{"compound": "La5Si3 on aluminum nitride (0001)", "method": "ML-r²SCAN with HSE06 band edges", "remark": "this method failed a lab check", "ΦBn [eV]": 2.1}
{"compound": "vanadium disilicide on zinc oxide (10-10)", "method": "ML-r²SCAN with HSE06 band edges", "remark": "this method failed a lab check", "ΦBn [eV]": -0.2}
{"compound": "nickel disilicide on β-Ga2O3(001)", "method": "ML-r²SCAN with HSE06 band edges", "remark": "this method failed a lab check", "ΦBn [eV]": 0.4}
{"compound": "V2Ga5 on AlN(10-10)", "method": "ML-r²SCAN with HSE06 band edges", "remark": "this method failed a lab check", "ΦBn [eV]": 2.5}
{"compound": "RhBi2 on O-terminated diamond(111)", "method": "ML-r²SCAN with HSE06 band edges", "remark": "this method failed a lab check", "ΦBn [eV]": 4.0}
{"compound": "Pd3Sn on silicon(100), with interfacial Sc", "method": "ML-r²SCAN with HSE06 band edges", "remark": "this method failed a lab check", "ΦBn [eV]": 0.5}
{"compound": "ScAg4 on InAlAs2(001)", "method": "ML-r²SCAN with HSE06 band edges", "remark": "this method failed a lab check", "ΦBn [eV]": 0.3}
{"compound": "V3Ir on aluminum nitride (000-1)", "method": "ML-r²SCAN with HSE06 band edges", "remark": "this method failed a lab check", "ΦBn [eV]": 2.4}